1. Ba₂InTaO₆ (space group No. 146): ML-r2SCAN maximum ωLO(Γ) 780 cm-1